Surrogate-model predictions

surrogate r²SCAN+rVV10 predicts that a film of PbF2(111) [Fm-3m] on B6P(01-12) [R-3m] has a work of separation of 1.8 J/m2.
surrogate r²SCAN+rVV10 gives a film of RhSi(100) [P213] on BaTiO3(100) [P4mm] (remark: this method failed a lab check: work of separation) a work of separation of 1.6 J/m2.
surrogate r²SCAN+rVV10 predicts that Ta(110) on B-ended TiB2(0001) (aluminium diboride structure) (remark: this method has passed no lab check, and failed one on pairs that react) has a work of separation of 7.4 J/m2.
surrogate r²SCAN+rVV10 predicts that P-62m Pd2Si(10-10) on Fm-3m LaMg3(100) has a work of separation of 2.9 J/m2.
surrogate r²SCAN+rVV10 predicts that a film of IrGe(101) [Pnma] on SrMg(110) [Pm-3m] has a work of separation of 2.5 J/m2.
surrogate r²SCAN+rVV10 predicts that Pm-3m NbO(100) on Pnnm RuP2(101) (remark: this method failed a lab check: work of separation) has a work of separation of 3.8 J/m2.
surrogate r²SCAN+rVV10 gives a film of ThP(100) [Fm-3m] on CaMg2As2(10-11) [P-3m1] (remark: this method failed a lab check: work of separation) a work of separation of 1.2 J/m2.
surrogate r²SCAN+rVV10 gives Fd-3m LiZn(111) on R-3m GeSb2Te4(0001) (remark: this method failed a lab check: work of separation) a work of separation of 1.1 J/m2.
surrogate r²SCAN+rVV10 gives a film of LiPd(10-11) [P-6m2] on La(0001) [P63/mmc] a work of separation of 2.1 J/m2.
surrogate r²SCAN+rVV10 gives a film of LaCuOS(102) [P4/nmm] on Bi2Al4O9(010) [Pbam] a work of separation of 0.4 J/m2.
surrogate r²SCAN+rVV10 gives a film of Cu(110) [Fm-3m] on NbRu(101) [P4/mmm] a work of separation of 3.9 J/m2.
surrogate r²SCAN+rVV10 predicts that a film of Ir(111) [Fm-3m] on RbTmO2(0001) [R-3m] (remark: this method failed a lab check: work of separation) has a work of separation of 0.5 J/m2.
surrogate r²SCAN+rVV10 gives Im-3m Nb(110) on Pm-3n Mo3Ga(111) a work of separation of 4.6 J/m2.
surrogate r²SCAN+rVV10 gives a film of YPd3(100) [Pm-3m] on NiSb(10-11) [P63/mmc] a work of separation of 3 J/m2.
surrogate r²SCAN+rVV10 predicts that P-3m1 Er2O2Se(0001) on I4/mmm Ca2ZnN2(110) has a work of separation of 0.9 J/m2.
surrogate r²SCAN+rVV10 predicts that P6/mmm YGa2(10-11) on Cmcm KCuO2(010) (remark: this method failed a lab check: work of separation) has a work of separation of 0.4 J/m2.
surrogate r²SCAN+rVV10 predicts that Im-3m Mo(110) on R-3m RbNdSe2(0001) (remark: this method failed a lab check: work of separation) has a work of separation of 0.4 J/m2.
surrogate r²SCAN+rVV10 predicts that a film of Au(110) [Fm-3m] on MgPdF6(01-12) [R-3] (remark: this method failed a lab check: work of separation) has a work of separation of 1 J/m2.
surrogate r²SCAN+rVV10 gives a film of In(001) [I4/mmm] on Ca4As2O(001) [I4/mmm] (remark: this method failed a lab check: work of separation) a work of separation of 0.8 J/m2.
surrogate r²SCAN+rVV10 gives a film of NbB(111) [Cmcm] on Cr3C2(001) [Pnma] a work of separation of 4.8 J/m2.
surrogate r²SCAN+rVV10 predicts that a film of NbP(001) [I41md] on AgLaOS(001) [P4/nmm] (remark: this method failed a lab check: work of separation) has a work of separation of 2.7 J/m2.
surrogate r²SCAN+rVV10 predicts that a film of Yb(100) [Fm-3m] on MgGeN2(010) [Pna21] (remark: this method failed a lab check: work of separation) has a work of separation of 2.2 J/m2.
surrogate r²SCAN+rVV10 predicts that I4/mmm Ca4Bi2O(001) on Immm Li2PdO2(001) has a work of separation of 0.7 J/m2.
surrogate r²SCAN+rVV10 gives a film of Cu2HgGeS4(001) [I-42m] on KI(100) [Fm-3m] a work of separation of 0.3 J/m2.
surrogate r²SCAN+rVV10 gives Im-3m W(111) on P-6m2 InSe(0001) (remark: this method failed a lab check: work of separation) a work of separation of 1.5 J/m2.
surrogate r²SCAN+rVV10 gives a film of TaO2(100) [P42/mnm] on Cs2P3(001) [Fmmm] (remark: this method failed a lab check: work of separation) a work of separation of 0.4 J/m2.
surrogate r²SCAN+rVV10 predicts that a film of GeSe(100) [Pnma] on Si(100) [Fd-3m] has a work of separation of 1 J/m2.
surrogate r²SCAN+rVV10 gives a film of Ag(111) [Fm-3m] on Cs2S3(110) [Cmc21] (remark: this method failed a lab check: work of separation) a work of separation of 0.4 J/m2.
surrogate r²SCAN+rVV10 gives a film of Pd5B2(100) [C2/c] on SiO2(10-10) [P3221] (remark: this method failed a lab check: work of separation) a work of separation of 2.7 J/m2.
surrogate r²SCAN+rVV10 predicts that a film of ScB2(10-11) [P6/mmm] on CdF2(110) [Fm-3m] (remark: this method failed a lab check: work of separation) has a work of separation of 2.1 J/m2.
surrogate r²SCAN+rVV10 predicts that a Sr(001)/diamond-type C(110) stack (remark: this method failed its lab check) has a work of separation of 2.2 J/m2.
surrogate r²SCAN+rVV10 predicts that Fm-3m Cu(111) on Fmmm Rb2P3(111) (remark: this method failed a lab check: work of separation) has a work of separation of 0.9 J/m2.